{"compound": "ordered Cs0.5Rb0.5LiSe", "space_group": "P4mm, no. 99", "method": "ML-r²SCAN+rVV10 shifted to the HSE06 gap", "birefringence at 589 nm": 0.0228}